A fitted model's guesses for materials that may not exist (not calculations):

When a (0 0 1)-oriented Ba6PaAs2Se8 surface in Fdd2 is calculated with ML-DFT-r2SCAN, the surface energy per unit area is 0.38 J m⁻². When Au(001) on SrMoO4(001) (scheelite structure) is calculated with ML-r2SCAN+rVV10 with HSE06 band edges, the electron Schottky barrier is 1.52 eV. When the (110) surface of LiCu2SbO4 in C2/c (from the bulk band edges) is calculated with ML-DFT-HSE06, the E_vac − E_VBM is 5.54 eV. We ran ML-r2SCAN+rVV10 on I4/m Ti4O5(001) on P63/mmc AlTi4N3(0001) (remark: this method failed a lab check) and found that its work of interfacial separation is 2.92 J m⁻². When the (010) surface of LiBe2AlS4 in Pna21 is calculated with ML-r2SCAN+rVV10, the E_vac − E_VBM is 6.69 eV. We ran ML-DFT-HSE06 on Si on the vanadium site in AlV3O9 in C2/c (remark: further charges may be stable) and found that its (+/0) thermodynamic transition level above the valence band edge is 0.36 eV. When SiO2/HfO2 (amorphous, oxide dipole layer with Ce/Li = 50/50) is calculated with ML-DFT-r2SCAN (remark: a learned potential made the glass; this method failed a lab check; the HfO2 is largely crystalline), the V_t shift is -0.726 V. We ran ML-DFT-r2SCAN on Pb3P6O6N8 in P-3 and found that its predicted E_gap is 3.66 eV. When SiO2/HfO2 (amorphous, oxide dipole layer with Al/Nd = 50/50) is calculated with ML-DFT-r2SCAN (remark: a learned potential made the glass; this method failed a lab check; the HfO2 is largely crystalline), the V_t shift is -0.307 V. We ran ML-r2SCAN+rVV10 on Ba11ZnAs9 in Iba2 and found that its effective mass of electrons is 4.7 m₀. We ran ML-HSE06+SOC on InAsP (P fraction 0.625)/GaAsSb (Sb fraction 0.8125), (001) orientation, at the in-plane lattice constant of InP (remark: this method failed a lab check) and found that its valence band discontinuity ΔE_v (positive if higher in the first layer) is -0.87 eV. We ran ML-G0W0 with spin-orbit coupling on Sr2SbBr in R-3m and found that its predicted E_gap is 2.00 eV.